Properties predicted by machine learning (not first-principles results)

Calculations on amorphous Si97Al3 oxynitride with 24% N with ML-r2SCAN+rVV10 (remark: a learned potential made the glass) yield an E_form of -2.42 eV per atom.
Calculations on Cu7Ni3Pd21Pt [P21] with ML-r2SCAN, quasi-harmonic to first order yield a r²SCAN orientation-averaged coefficient of linear thermal expansion at 300 K of 12.6 ppm/°C.
With ML-r2SCAN, we obtain for HfTi2V3Ga12Ir6 [Pmmn] an incompressibility of 174 GPa.
With ML-r2SCANh, we obtain for C35H27N3O2 [No. 5] an ion-clamped dielectric constant of 2.91.